Machine-learning estimates, not calculations

SiGe, interstitial Co atoms in charge state 0, ordered zinc-blende by surrogate r2SCAN => rate-limiting migration barrier 0.39 eV
HfO2 (space group P21/c), +1 state of Au_i, monoclinic by ML-predicted r2SCAN => migration barrier 2.41 eV